Estimated by a model fitted to DFT

{"compound": "LaZn(100) (Pm-3m)/YAg(100) (Pm-3m) interface", "method": "ML-predicted r²SCAN+rVV10", "work per unit area to separate the interface into two free surfaces [J m-2]": 2.89}
{"compound": "indium(101) coating on cuprous oxide (111)", "method": "ML-predicted r²SCAN+rVV10", "remark": "this method failed a lab check: a work of adhesion's change between two substrates", "reversible work per unit area to separate the interface into two free surfaces [J m-2]": 1.32}
{"compound": "Cmcm Hf3AlN(001) on Ibam Ba2ZnAs2(110)", "method": "ML-predicted r²SCAN+rVV10", "remark": "this method failed a lab check: work of separation", "work per unit area to separate the interface into two free surfaces [J m-2]": 1.26}
{"compound": "dimolybdenum nitride (001) (I41/amd)/LaZn5(10-10) (P6/mmm) interface", "method": "ML-predicted r²SCAN+rVV10", "work per unit area to separate the interface into two free surfaces [J m-2]": 2.76}
{"compound": "ThIr5(11-21) (P6/mmm)/gallium oxide (10-11) (R-3c) interface", "method": "ML-predicted r²SCAN+rVV10", "remark": "this method failed a lab check: work of separation", "work per unit area to separate the interface into two free surfaces [J m-2]": 2.47}
{"compound": "Cmcm LaRh(001) on P6/mmm VB2(10-11)", "method": "ML-predicted r²SCAN+rVV10", "work per unit area to separate the interface into two free surfaces [J m-2]": 2.48}
{"compound": "platinum(100) (Fm-3m)/lead selenide (100) (Fm-3m) interface", "method": "ML-predicted r²SCAN+rVV10", "remark": "this method failed a lab check: work of separation", "work per unit area to separate the interface into two free surfaces [J m-2]": 2.12}
{"compound": "P63/mmc PdTe(10-10) on Pm-3m TmAu(100)", "method": "ML-predicted r²SCAN+rVV10", "work per unit area to separate the interface into two free surfaces [J m-2]": 2.73}
{"compound": "P63/mmc Zr(10-11) on P42/mnm TiO2(100)", "method": "ML-predicted r²SCAN+rVV10", "remark": "this method failed a lab check: work of separation", "work per unit area to separate the interface into two free surfaces [J m-2]": 3.01}
{"compound": "SrGa4(112) (I4/mmm)/strontium disulfide (001) (I4/mcm) interface", "method": "ML-predicted r²SCAN+rVV10", "remark": "this method failed a lab check: work of separation", "work per unit area to separate the interface into two free surfaces [J m-2]": 1.77}
{"compound": "V3Ge(100) (Pm-3n)/magnesium dititanate (001) (Cmcm) interface", "method": "ML-predicted r²SCAN+rVV10", "remark": "this method failed a lab check: work of separation", "work per unit area to separate the interface into two free surfaces [J m-2]": 2.37}
{"compound": "I41md NbP(101) on P-62m Pt2Ge(11-21)", "method": "ML-predicted r²SCAN+rVV10", "work per unit area to separate the interface into two free surfaces [J m-2]": 3.02}
{"compound": "P63mc MoN(11-20) on Pm-3m TiRe(111)", "method": "ML-predicted r²SCAN+rVV10", "work per unit area to separate the interface into two free surfaces [J m-2]": 4.5}
{"compound": "Fm-3m Cs2ZrCl6(111) on Fd-3m ZnAl2S4(111)", "method": "ML-predicted r²SCAN+rVV10", "work per unit area to separate the interface into two free surfaces [J m-2]": 0.6}
{"compound": "Ti2AlN(0001) (P63/mmc)/potassium(110) (Im-3m) interface", "method": "ML-predicted r²SCAN+rVV10", "work per unit area to separate the interface into two free surfaces [J m-2]": 0.98}
{"compound": "VTc(100) (Pm-3m)/vanadium nitride (100) (Fm-3m) interface", "method": "ML-predicted r²SCAN+rVV10", "work per unit area to separate the interface into two free surfaces [J m-2]": 5.7}